Estimates, from a fitted model

For each compound: ML-estimated coefficient of thermal conductivity [W/(m K)]; ML-estimated melting point [K]; ML-estimated highest phonon frequency ω_max [cm-1]
MgVSe3: 1.14, 1264, 340
CuOsH6: 2.82, 574, 2000
PrSbSe2O: 1.44, 1329, 420
KYTi2O6: 2.86, 1942, 820
Zn0.7Be0.3Se: 5.3, 1597, 490
Cs2NaHoCl6: 0.77, 1089, 280
DyP0.65Sb0.35: 7.7, 2407, 270
GdCdPd4: 23.2, 1585, 230
Mn2O19Sb7Y3: 1.87, 1346, 750
Rb6BaLa2Br14: 0.466, 940, 170
La2Gd6SnS14: 0.87, 1726, 350
LaPS3: 1.32, 1332, 520
P3S2: 4.31, 569, 590
Zr0.6Ti0.4CoSb: 12.1, 1787, 270
BaCd1.4Mg0.6As2: 2.08, 1432, 240
Hf3Ni3P4: 6.2, 1985, 430
ZnSi0.9Ge0.1As2: 10.1, 1304, 410
ordered GaSb0.4P0.6: 12.6, 1177, 360
LiIn5Se8: 2.07, 1169, 320
Na5Sr3As4: 1.96, 1345, 190
ZrAlPt (space group F-43m): 6.4, 1927, 320
MgB4TeS6: 4.99, 1091, 850
Sc0.6Mn0.4CoSb (space group F-43m): 5.2, 1440, 280
Ca4Br6O: 1.03, 1039, 370
Cd0.29Sr0.71F2: 2.19, 1526, 370
Mn3Al2Te6: 2.07, 1177, 320
CuMoO2: 7.0, 1677, 750
Ca3Sc2Ir3O12 (space group Ia-3d): 3.99, 1856, 730
Ba0.08Sr0.92In2O4 (space group Pnma): 3.31, 2068, 610
Sr3Al2N4: 2.70, 1814, 730
CuFS2 (space group Pnma): 2.06, 566, 520
SrH2O2: 8.1, 1016, 3900